Machine-learning estimates, not calculations

formula; space group; system; method; result
4H-silicon carbide; -; Si vacancy next to a P atom occupying a Si lattice site; ML-estimated HSE06; E_b (isolated defects minus complex) for E_F at midgap 0.66 eV
polar orthorhombic hafnia; Pca2₁, orthorhombic; W atom occupying a Hf lattice site next to a C atom occupying an O lattice site; ML-predicted HSE06; E_b (isolated defects minus complex) for (C_{O}–W_{Hf})[6−] from C_{O}[2−] + W_{Hf}[4−] -0.6 eV
θ-aluminum oxide; -; P atom occupying an O lattice site next to a N atom occupying an O lattice site; surrogate HSE06; E_b (isolated defects minus complex) for neutral pair from neutral constituents 1.93 eV
monoclinic gallium(III) oxide; -; Mn interstitial next to an I atom occupying an O lattice site; ML-estimated HSE06; E_b (isolated defects minus complex) for neutral pair from neutral constituents 0.04 eV
low quartz (silica); -; O vacancy next to a Te atom occupying an O lattice site; ML-HSE06; E_b (isolated defects minus complex) for E_F at midgap 1.15 eV
c-silicon; -; Si interstitial next to substitutional P; estimated HSE06; E_b (isolated defects minus complex) for (P_{Si}–Siᵢ)[+] from P_{Si}[+] + Siᵢ[0] 0.54 eV
HfZrO4; Pc; Li on Zr's site next to P on O's site, an ordered alloy; estimated HSE06; E_b (isolated defects minus complex) for (Li_{Zr}–P_{O})[2−] from Li_{Zr}[3−] + P_{O}[+] 1.56 eV
2H-WSe2; P63/mmc; B on W's site next to interstitial H; ML-HSE06; E_b (isolated defects minus complex) for neutral pair from neutral constituents 1.96 eV
monoclinic zirconium dioxide; -; Mn interstitial next to a Ga atom occupying a Zr lattice site; ML-HSE06; E_b (isolated defects minus complex) for (Ga_{Zr}–Mnᵢ)[3+] from Ga_{Zr}[−] + Mnᵢ[4+] 1.82 eV
C; Fd-3m; N on C's site next to interstitial Cu; ML-estimated HSE06; E_b (isolated defects minus complex) for (N_{C}–Cuᵢ)[2+] from N_{C}[+] + Cuᵢ[+] -1.05 eV
wurtzite AlN; P63mc; C on N's site next to Lu on Al's site; ML-estimated HSE06; E_b (isolated defects minus complex) for (C_{N}–Lu_{Al})[0] from C_{N}[0] + Lu_{Al}[0] 0.5 eV
zinc-blende gallium arsenide; F-43m, cubic; As interstitial next to a K atom occupying a Ga lattice site; ML-HSE06; E_b (isolated defects minus complex) for (K_{Ga}–Asᵢ)[0] from K_{Ga}[−] + Asᵢ[+] 1.28 eV